an ML model of the study of adsorption in HSE06 (starting from r2SCAN's structures) predicts that the (110) surface of Co2FeGe (Fm-3m) has an O adsorption energy (HSE06) of -0.11 eV.